1. orthorhombic Mg₂CdSeS₂ (space group Cmc2₁): ML-r2SCAN+rVV10 longitudinal sound speed 4.83 km/s